Please note that all values here are machine-learned estimates of the indicated method's results, not actual calculations or measurements. Some random noise has been added.

The surrogate DFT-r2SCAN prediction for the relaxed separation energy per unit area of the Na (110)/TaN-terminated ε-TaN-type TaN (0001) interface after the addition of 3/4 ML of F (remark: not checked against measurements) is about 1.1 J/m².
For reference, the surrogate DFT-HSE06 binding energy (positive if they attract) (between neutral defects) for the niobium-niobium pair (Nb_{i}–Nb_{Si}) in Si-I is about 1.3 eV.
For the binding energy (positive if they attract) (between neutral defects) for Pd in an interstitial position adjacent to Au in an interstitial position (Pd$_{i}$–Au$_{i}$) in wurtzite OZn (P6$_{3}$mc, No. 186), the surrogate DFT-HSE06 value is 1.9 eV.
The surrogate r2SCAN+rVV10 result for the separation energy per unit area (after relaxation, impurity kept on the side that minimizes the energy) of Na (110) bonded to SrF2 (111) with Cr impurities at 4.2e14 cm⁻² in between (remark: this method failed a lab check: a work of adhesion's change between two substrates) is about 0.57 J/m².
Here the work of separation (relaxed separated slabs minus the joined interface, per unit area, with the impurity on its preferred side) for the Ir (001)-on-VN (110) interface carrying N at an areal density of 11.3 nm^-2 (remark: not checked against measurements) is given by surrogate DFT-r2SCAN as about 2.31 J/m².
The value we adopt for the surrogate DFT-r2SCAN dopant segregation energy of V3Ge on SiGe (110) with one H atom in an interstitial position at the interface (remark: an idealized interface) is -1.9 eV.
If surrogate DFT-HSE06 is used for carbon at the oxygen position next to hydrogen at the oxygen position in bromellite (BeO), the resulting binding energy (positive if they attract) (between neutral defects) is about 0.2 eV.
Entry for P on O's site next to interstitial Zn in theta-Al2O3 (C2/m): surrogate DFT-HSE06 binding energy of the complex (positive = bound) for neutral defects = 4.01 eV.
The surrogate DFT-r2SCAN value of the dopant segregation energy (best interface site relative to the semiconductor interior, negative if the interface is preferred) for an interface between a-Al2O3 and Si3Ge (001) containing the C interstitial (remark: an idealized interface; a learned potential made the glass) is about -3.9 eV.
The short answer is that the surrogate DFT-HSE06 binding energy (positive if they attract) (between neutral defects) for a vacancy of O next to interstitial S in α-Al2O3 (R-3c) is about 10.90 eV.
Modelling Nb (110) on Ru-terminated RuSi (111) with 4.3 atoms of S per square nanometre where the two meet (remark: not checked against measurements) with surrogate DFT-r2SCAN, one finds that the relaxed separation energy per unit area is 2.1 J/m².
With the surrogate DFT-HSE06 functional, the pair binding energy (energy cost of separating the pair) for neutral defects for the carbon–iron complex (C_i–Fe_C) in diamond (C) works out to about 2.2 eV.
Note on a ruthenium interstitial complexed with a boron interstitial in tetragonal SnO: Eb (positive means attraction) for neutral defects with surrogate DFT-HSE06 is about 1.6 eV.
For the relaxed interfacial work of separation of an overlayer of CuZn (110) on Ni2B (101) with 8.4 atoms of S per square nanometre at the buried interface (remark: not checked against measurements), surrogate DFT-r2SCAN yields about 0.82 J/m².
Method: surrogate DFT-HSE06; property: pair binding energy for neutral pair from neutral constituents (positive if bound); structure: the sulfur–aluminum complex (Sᵢ–Alᵢ) in 2H-aluminum nitride; value: 3.5 eV.
